Machine-learning estimates for known or invented materials.

InSc7O12 (P-1) by ML-r2SCAN meta-GGA -> polaron mass for electrons 1.57 m_0
BaZn2WN4 (Pmn21) by ML-r2SCAN meta-GGA -> polaron mass for electrons 1.08 m_0